Machine-learning estimates, not calculations

ML-estimated r2SCAN+rVV10 predicts that Fd-3m Pd13Te3(111) on F-43m ZnTe(111)B (remark: this method failed a lab check: work of separation) has a work of separation of 1.8 J m-2.

ML-estimated r2SCAN+rVV10 gives the Re(0001)/PdGa(110) interface a work of separation of 3.6 J m-2.

ML-estimated r2SCAN+rVV10 predicts that Cmcm YGe(001) on Pm-3m MgAu(110) has a work of separation of 1.6 J m-2.

ML-estimated r2SCAN+rVV10 gives the Ni3Se2(11-20)/InP(110) interface (remark: this method failed a lab check: work of separation) a work of separation of 2.3 J m-2.

ML-estimated r2SCAN+rVV10 gives the MgSb2O6(100)/Ca4Sb2O(001) interface a work of separation of 1.2 J m-2.

ML-estimated r2SCAN+rVV10 gives the Bi2Ir2O7(100)/ZrB12(100) interface a work of separation of 2.7 J m-2.

ML-estimated r2SCAN+rVV10 gives the MnPt(001)/Y3Ge5(001) interface a work of separation of 3.4 J m-2.

ML-estimated r2SCAN+rVV10 predicts that the La2BiO2(101)/MoSi2(101) interface has a work of separation of 1.5 J m-2.

ML-estimated r2SCAN+rVV10 gives Ba(110) in contact with ScN(001) (remark: this method failed its lab check) a work of separation of 0.7 J m-2.

ML-estimated r2SCAN+rVV10 gives the hexagonal Co(10-10)/YTaO4(010) interface (remark: this method failed a lab check: work of separation) a work of separation of 0.9 J m-2.

ML-estimated r2SCAN+rVV10 predicts that Im-3m Ta(100) on F-43m YNiSb(110) (remark: this method failed a lab check: work of separation) has a work of separation of 2.8 J m-2.

ML-estimated r2SCAN+rVV10 gives the NiB(010)/LaCu2(0001) interface a work of separation of 2.9 J m-2.

ML-estimated r2SCAN+rVV10 predicts that Pm-3m HoMg(100) on Pm-3m TmIn3(110) has a work of separation of 2.3 J m-2.

ML-estimated r2SCAN+rVV10 gives the PtSn2(111)/Nb2AlC(0001) interface a work of separation of 2.9 J m-2.

ML-estimated r2SCAN+rVV10 predicts that Pnma GeS(001) on F-43m ScAuSn(110) has a work of separation of 1.2 J m-2.

ML-estimated r2SCAN+rVV10 predicts that Pnma Nb2C(100) on P-421m BaS3(101) (remark: this method failed a lab check: work of separation) has a work of separation of 3.2 J m-2.

ML-estimated r2SCAN+rVV10 predicts that the YSi(010)/cubic CdS(110) interface (remark: this method failed a lab check: work of separation) has a work of separation of 1.4 J m-2.

ML-estimated r2SCAN+rVV10 gives the V(100)/KYS2(0001) interface (remark: this method failed a lab check: work of separation) a work of separation of 0.3 J m-2.

ML-estimated r2SCAN+rVV10 gives the TaN(10-10) [P-62m]/Zr3O(10-11) interface a work of separation of 4.3 J m-2.

ML-estimated r2SCAN+rVV10 predicts that the KErTe2(10-11)/SrMg2As2(10-11) interface has a work of separation of 0.5 J m-2.

ML-estimated r2SCAN+rVV10 predicts that the Rh2P(110)/TaSe3(001) interface has a work of separation of 1.3 J m-2.

ML-estimated r2SCAN+rVV10 gives Cmcm AgCuS(110) on Fm-3m PbS(110) a work of separation of 0.7 J m-2.

ML-estimated r2SCAN+rVV10 gives the ScGe(001)/PbTi3O7(001) interface (remark: this method failed a lab check: work of separation) a work of separation of 1.4 J m-2.

ML-estimated r2SCAN+rVV10 gives the SmSF(001)/MgBr2(0001) interface a work of separation of 0.2 J m-2.

ML-estimated r2SCAN+rVV10 gives the MoC(11-20)/Cu(111) interface a work of separation of 3.3 J m-2.

ML-estimated r2SCAN+rVV10 predicts that the ZnSnP2(110)/PbTe(110) interface has a work of separation of 0.6 J m-2.

ML-estimated r2SCAN+rVV10 predicts that the Ta2AlC(0001)/LuIr2(111) interface has a work of separation of 6 J m-2.

ML-estimated r2SCAN+rVV10 predicts that the Ta2Si(101)/TmAu(110) interface has a work of separation of 3 J m-2.

ML-estimated r2SCAN+rVV10 gives Fd-3m LuIr2(100) on R-3c LaAlO3(01-12) (remark: this method failed a lab check: work of separation) a work of separation of 2.6 J m-2.

ML-estimated r2SCAN+rVV10 predicts that the Al(111)/YH2(111) interface has a work of separation of 1.5 J m-2.

ML-estimated r2SCAN+rVV10 gives I4/mmm Ba2PbO4(112) on C2/m SrBi2O4(100) a work of separation of 0.3 J m-2.

ML-estimated r2SCAN+rVV10 gives the YPt2(111)/ZrB2(0001) interface a work of separation of 4.8 J m-2.